Throughout this document, values are a machine-learned model's estimates of what the named functional would produce, not calculations or measurements. Some random noise has been added.

Going by surrogate HSE06, the neutral binding energy (referenced to the two isolated neutral defects, positive if pairing is favoured) for the first-neighbour pair formed by the Na_i defect and a substitutional Ta atom in silicon should be 1.4 eV.
The table lists the surrogate r2SCAN separation energy per unit area (after relaxation, impurity kept on the side that minimizes the energy) for Ir(001) on antifluorite-type Na2O(111) with F at a dose of 1.1e15 cm^-2 between them (remark: not checked against measurements) as 1.3 J/m2.
The table lists the surrogate r2SCAN interfacial work of separation (both surfaces relaxed, impurity retained by the one that binds it more strongly) for the Na(110)/ZrO2(111) (baddeleyite structure) boundary decorated with 5.1e14 atoms/cm² of Cl (remark: not checked against measurements) as 0.8 J/m2.
The interstitial binding energy (relative to the existing neutral cluster and a distant neutral interstitial, positive if bound) for the complex formed when the Hf interstitial joins the vacancy-centred Ge3V cluster in silicon, according to surrogate HSE06, is 3.33 eV.
When the first-neighbour pair formed by substitutional Fe on the Be site and an interstitial Cl atom in BeO is treated with surrogate HSE06, the neutral binding energy (referenced to the two isolated neutral defects, positive if pairing is favoured) is 5.91 eV.
We report the surrogate HSE06 defect binding energy (pair and separate parts all uncharged, positive means bound) for Li at an interstitial site and Re at a site normally held by Si side by side in silicon as 1.7 eV.
For the nearest-neighbour configuration of F occupying one O site and one H atom in place of a host O atom in tetragonal SrTiO3, the neutral-pair binding energy (positive when the pair is more stable than its separate neutral parts) at the surrogate HSE06 level of theory is about 1.58 eV.
With surrogate r2SCAN, the best-site segregation energy for a single B interstitial at the buried interface of Ta-covered Si(001) (remark: an idealized interface) is -4.2 eV.
Modelling the interface between NiAl(110) and NiSi2(110) (fluorite structure) containing 1/2 ML of Cr (remark: this method has passed no lab check, and failed one on pairs that react) with surrogate r2SCAN+rVV10, one finds that the relaxed separation energy per unit area is 2.9 J/m².
This section concerns Cr at an interstitial site at the Si(001) face beneath a layer of CaAl2 (relaxed from COD 1010450) (remark: an idealized interface), whose interface segregation energy in surrogate r2SCAN is -1.8 eV.
For a system consisting of a complex of a single Bi atom replacing N and substitutional As on the B site at nearest-neighbour separation in cubic BN, the surrogate HSE06 binding energy (cost of moving the two defects far apart, all species neutral) is -1.72 eV.
